ML-r2SCAN+U predicts that orthorhombic FeIrLa2O7 in Imma has a sound velocity vT (shear mode) of 3.17 km s⁻¹.
ML-r²SCAN predicts that cubic CoGeMn2NbPd3 in F-43m has a universal anisotropy of 3.5.
ML-r2SCAN with HSE06 band edges predicts that an As antisite on the Zn site in orthorhombic As2SrZn2 in Pnma (at the chemical potential limit most favorable to the defect) (remark: further charges may be stable) has a defect formation energy of the 0 charge state for EF at the valence band edge of 1.78 eV.
ML-r²SCAN predicts that Mn4Al8Ni3Pd in Pmmm has a d ln μ/d ln V of the magnetic moment μ of 1.29.
ML-r²SCAN predicts that tetragonal Co9EuMn2 in P4/mmm has a universal anisotropy of 0.97.
ML-r2SCAN+rVV10 shifted to the HSE06 gap predicts that Sr2BiF in Cmce has a n at 589 nm of 3.57.
ML-r2SCAN with HSE06 band edges predicts that Hf3Rh5 on SiGe(110) (remark: this method failed a lab check) has a p-SBH of 0.33 eV.
ML-r²SCAN gives La4PtZnI in P4/mmm a net magnetic moment μ of 0.002 μ_B/atom.